Estimates for ideal, clean interfaces

| crystal | method | remark | interfacial work of separation [J m-2] |
|---|---|---|---|
| Pd₃Te₂(010) on top of GeF₂(100) | ML-estimated r²SCAN+rVV10 | this method failed a lab check: work of separation | 0.58 |